# Estimates from a network trained on simulations for known or invented materials (not first-principles results)

ML-DFT (r2SCAN) run on VRuMoCr (F-43m) finished: interband ε2 at 0.5 eV = 87
ML-DFT (r2SCAN) run on O8RhAg2 (Immm) finished: maximum ρλ over the transport axes = 113 ×10⁻¹⁶ Ω m²
ML-hybrid DFT (HSE06) run on Sr2GeO3Cl2(310) (I4/m), from the bulk band edges finished: electron affinity = 1.77 eV
ML-r²SCAN+rVV10 run on Li4YZnP3 (R3m) finished: modulus of elasticity in tension = 126 GPa
ML-DFT (r2SCAN) run on CaGa (Cmcm) finished: F_vib(600 K) = -186 meV per atom
ML-DFT (r2SCAN) run on Mn6Nb3Bi4Mo18Pt2C9 (Cmmm) finished: atomisation energy per atom = 5.68 eV atom⁻¹
ML-r²SCAN and r²SCAN+rVV10 run on CsCuMgS2 (I-4m2) finished: sub-bandgap reflectance = 0.132
ML-r²SCAN+rVV10 shifted to the HSE06 gap run on LaMg3Sb3 (R-3) finished: static index of refraction (electronic only) = 3.27